Predictions of a model fitted to DFT for real and hypothetical materials (not first-principles results).

ML-HSE06 + SOC gives an In0.3125Ga0.6875As0.125Sb0.875/In0.5625Al0.3125Ga0.125As0.875Sb0.125 heterostructure on a (001) GaAs substrate (remark: this method failed a lab check) an electron barrier from the first layer into the second of -0.1 eV.
ML-HSE06 + SOC predicts that Ge/AlAs0.8125Sb0.1875 on GaP(001) (remark: this method failed a lab check) has an electron barrier from the first layer into the second of -0.5 eV.
ML-HSE06 + SOC gives an In0.6875Al0.3125As0.6875Sb0.3125/Al0.5Ga0.5Sb heterostructure on a (001) GaSb substrate (remark: this method failed a lab check) an electron barrier from the first layer into the second of 0.8 eV.
ML-HSE06 + SOC gives GaN/In0.0625Al0.9375N on GaN(10−10) (remark: this method failed a lab check) an electron barrier from the first layer into the second of 0.8 eV.
ML-HSE06 + SOC predicts that an InAs0.1875P0.8125/In0.5Al0.5As heterostructure on a (110) InP substrate (remark: this method failed a lab check) has an electron barrier from the first layer into the second of 0.3 eV.
ML-HSE06 + SOC predicts that a Si0.9375Ge0.0625/Si heterostructure on a (001) Si0.75Ge0.25 substrate (remark: this method failed a lab check) has an electron barrier from the first layer into the second of -0.1 eV.
ML-HSE06 + SOC gives an InAs/In0.8125Al0.1875As heterostructure on a (001) AlAs substrate (remark: this method failed a lab check) an electron barrier from the first layer into the second of 0.3 eV.
ML-HSE06 + SOC gives an InAs0.75P0.25/AlAs0.125Sb0.875 heterostructure on a (001) InP substrate (remark: this method failed a lab check) an electron barrier from the first layer into the second of 0.9 eV.
ML-HSE06 + SOC predicts that an In0.125Al0.875P/Al0.8125Ga0.1875P heterostructure on a (001) GaAs substrate (remark: this method failed a lab check) has an electron barrier from the first layer into the second of 0.0 eV.
ML-HSE06 + SOC predicts that a Si/Zn0.6875Cd0.3125S heterostructure on a (001) GaAs substrate (remark: this method failed a lab check) has an electron barrier from the first layer into the second of 0.3 eV.
ML-HSE06 + SOC predicts that a Si0.21875Ge0.78125/Zn0.375Cd0.25Mg0.375S heterostructure on a (001) Si0.875Sn0.125 substrate (remark: this method failed a lab check) has an electron barrier from the first layer into the second of 0.0 eV.
ML-HSE06 + SOC predicts that an In0.1875Ga0.8125As/In0.125Ga0.875As0.625P0.375 heterostructure on a (110) GaAs substrate (remark: this method failed a lab check) has an electron barrier from the first layer into the second of 0.2 eV.
ML-HSE06 + SOC predicts that a GaAs0.4375Sb0.5625/GaAs0.5Sb0.5 heterostructure on a (110) InAs substrate (remark: this method failed a lab check) has an electron barrier from the first layer into the second of 0.0 eV.
ML-HSE06 + SOC predicts that a MgS0.5Se0.5/In0.375Al0.625As0.6875Sb0.3125 heterostructure on a (001) InP substrate (remark: this method failed a lab check) has an electron barrier from the first layer into the second of -0.2 eV.
ML-HSE06 + SOC gives CdS/Al0.1875Ga0.8125As0.0625Sb0.9375 on InAs(110) (remark: this method failed a lab check) an electron barrier from the first layer into the second of 0.8 eV.
ML-HSE06 + SOC predicts that an InAs0.4375P0.5625/AlAs0.9375Sb0.0625 heterostructure on a (110) GaSb substrate (remark: this method failed a lab check) has an electron barrier from the first layer into the second of 0.6 eV.
ML-HSE06 + SOC gives an In0.25Ga0.75As0.25Sb0.75/In0.1875Al0.8125As0.25Sb0.75 heterostructure on a (001) In0.875Al0.125As substrate (remark: this method failed a lab check) an electron barrier from the first layer into the second of 0.7 eV.
ML-HSE06 + SOC predicts that InSb/In0.5625Al0.4375As on GaSb(110) (remark: this method failed a lab check) has an electron barrier from the first layer into the second of -0.4 eV.
ML-HSE06 + SOC gives an In0.1875Al0.8125P/Al0.5Ga0.5As0.5P0.5 heterostructure on a (001) GaP substrate (remark: this method failed a lab check) an electron barrier from the first layer into the second of 0.3 eV.
ML-HSE06 + SOC gives an In0.4375Ga0.5625Sb/Al0.9375Ga0.0625Sb heterostructure on a (110) InP0.5625Sb0.4375 substrate (remark: this method failed a lab check) an electron barrier from the first layer into the second of 0.6 eV.
ML-HSE06 + SOC predicts that an In0.75Ga0.25As0.5625P0.4375/InAs heterostructure on a (001) AlP0.625Sb0.375 substrate (remark: this method failed a lab check) has an electron barrier from the first layer into the second of -0.3 eV.
ML-HSE06 + SOC predicts that a Cd0.875Mg0.125S/MgTe heterostructure on a (001) CdSe0.3125Te0.6875 substrate (remark: this method failed a lab check) has an electron barrier from the first layer into the second of 1.6 eV.
ML-HSE06 + SOC gives an In0.375Ga0.625As0.125Sb0.875/AlSb heterostructure on a (001) InAs substrate (remark: this method failed a lab check) an electron barrier from the first layer into the second of 0.7 eV.
ML-HSE06 + SOC gives a GaAs/In0.8125Al0.1875As0.6875Sb0.3125 heterostructure on a (110) GaSb substrate (remark: this method failed a lab check) an electron barrier from the first layer into the second of 0.4 eV.
ML-HSE06 + SOC predicts that a Si0.40625Ge0.59375/Se heterostructure on a (110) Ge substrate (remark: this method failed a lab check) has an electron barrier from the first layer into the second of 0.0 eV.
ML-HSE06 + SOC gives In0.625Ga0.375Sb/In0.4375Al0.5625Sb on InAs0.6875P0.3125(001) (remark: this method failed a lab check) an electron barrier from the first layer into the second of 0.4 eV.
ML-HSE06 + SOC predicts that a Si0.6875Ge0.3125/Si0.15625Ge0.84375 heterostructure on a (001) Ge substrate (remark: this method failed a lab check) has an electron barrier from the first layer into the second of 0.5 eV.
ML-HSE06 + SOC gives ZnS0.5Te0.5/In0.625Al0.375P on GaSb(110) (remark: this method failed a lab check) an electron barrier from the first layer into the second of -0.1 eV.
ML-HSE06 + SOC predicts that a Zn0.6875Cd0.3125Se/MgS0.3125Se0.5625Te0.125 heterostructure on a (001) Zn0.75Cd0.25Se substrate (remark: this method failed a lab check) has an electron barrier from the first layer into the second of 0.8 eV.
ML-HSE06 + SOC predicts that Hg0.3125Mg0.6875S/Hg0.5625Zn0.4375Se0.6875Te0.3125 on InP(110) (remark: this method failed a lab check) has an electron barrier from the first layer into the second of -0.5 eV.
ML-HSE06 + SOC predicts that an In0.75Al0.25As0.25P0.75/GaP heterostructure on a (001) GaAs substrate (remark: this method failed a lab check) has an electron barrier from the first layer into the second of -0.1 eV.
ML-HSE06 + SOC gives a Si0.15625Ge0.84375/Si0.75Ge0.21875Sn0.03125 heterostructure on a (110) Si0.75Ge0.25 substrate (remark: this method failed a lab check) an electron barrier from the first layer into the second of -0.2 eV.